Estimated by a model fitted to DFT

Compound	Space group	Case	Theory	Remark	Result
WS2	P63/mmc	Pd migration by the interstitial mechanism, bulk 2H, charge +2	ML-r2SCAN	-	migration barrier 1.04 eV
wurtzite beryllia	-	F_O-Ge_Be	estimated HSE06	shallow levels aren't counted	transition level above valence band (+1/-1) 6.63 eV
zircon-type ZrSiO4	#141	Br_i diffusion, singly negative	surrogate r2SCAN	-	migration barrier 0.16 eV
zincblende cadmium(II) telluride	#216	Mn_Cd-V_Te	estimated HSE06	-	binding energy (positive if they attract) (Mn_Cd(-1) + v_Te(0) → Mn_Cd–v_Te(-1)) 0.43 eV